Machine-learning estimates for materials that may not exist:

At the ML-r2SCAN with HSE06 band edges level, a copper vacancy in SrCa$_2$CuF$_8$ [P-1] (in the growth that favours it most) (remark: further charges may be stable) shows a formation energy (E$_F$ = E$_g$/2) of 1.07 eV. At the ML-r2SCAN+rVV10 with HSE06 band edges level, Fm-3m SrF2(110) on F-43m BeSe(110) shows a valence-band edge of SrF$_2$ above that of BeSe of -4.79 eV. At the ML-r²SCAN level, Sr$_4$MgRh(1 1 1) surface [C2/c] shows a surface energy σ of 0.44 J/m^2. According to ML-r²SCAN, Y$_3$Ga$_3$Si$_2$ [Cmcm] has a Drude plasma energy ħΩ_p of 3.07 eV.